Machine-learning estimates, not calculations

| compound | symmetry | system | method | remark | transition level above valence band (+1/0) [eV] |
|---|---|---|---|---|---|
| 3C-SiC | F-43m | H on the Si sublattice directly beside a single Cr interstitial | estimated HSE06 | shallow levels aren't counted | 1.37 |